Neural-network predictions for possibly hypothetical materials (not simulated directly):

With ML-r²SCAN, we obtain for orthorhombic FePd₈Al₂ (space group Immm) an unscreened Drude plasma frequency ħω_p of 3.91 eV.
With ML-r²SCAN, we obtain for hexagonal Zr₄C₂NbS (space group P6̄m2) an unscreened Drude plasma frequency ħω_p of 2.94 eV.
Calculations on TiAlAu2 (space group P4/mmm) with ML-r²SCAN yield an unscreened Drude plasma frequency ħω_p of 5.89 eV.
With ML-r²SCAN, we obtain for rhombohedral Zn₆Ga₁₂Al (space group R3̄) an unscreened Drude plasma frequency ħω_p of 6.36 eV.